Neural-network predictions for known or invented materials (not calculations).

[an ML model of a learned potential] amorphous Al0.57Ge0.29Sc0.08Ti0.06OxNy (N/(N+O) = 0.3): mass per unit volume = 3.48 g/cm³
[an ML model of a learned potential] amorphous As4Sb13Se83: mass per unit volume = 4.52 g/cm³